CaTaGe3 (P63/mmc, #194) was studied in ML-r²SCAN, where its intraband plasma frequency equals 3.21 eV.
AlIr2B2 (Fddd, #70) was studied in ML-r²SCAN, where its intraband plasma frequency equals 3.45 eV.
La3Ga3Ag2Au15 (C2/m, #12) was studied in ML-r²SCAN, where its intraband plasma frequency equals 3.91 eV.
LaY2ZrN (P4/mmm, #123) was studied in ML-r²SCAN, where its intraband plasma frequency equals 3.25 eV.
CaRh6As (P-62m) was studied in ML-r²SCAN, where its intraband plasma frequency equals 3.54 eV.
Mg3HfIr4 (P4/mmm) was studied in ML-r²SCAN, where its intraband plasma frequency equals 6.30 eV.
Within ML-r2SCAN+rVV10, from the Fermi surface, MgNa2Sb (Fm-3m, #225) is found to have a ⟨ħω_p⟩ of 4.54 eV.
Within ML-r2SCAN+rVV10, W5Te3 (I4/mcm, #140) is found to have an intraband plasma frequency of 2.58 eV.
Ba4Ga3Sn (P1, #1) was studied in ML-r²SCAN, where its intraband plasma frequency equals 1.51 eV.
Within ML-r²SCAN, Zr4Fe5Mo3Pt8 (P4/mmm, #123) is found to have an intraband plasma frequency of 3.10 eV.
Within ML-r²SCAN, Ti4AgGa7Al4 (Pmmm, #47) is found to have an intraband plasma frequency of 4.01 eV.
YMn7Co16Al8 (I4mm, #107) was studied in ML-r²SCAN, where its intraband plasma frequency equals 2.42 eV.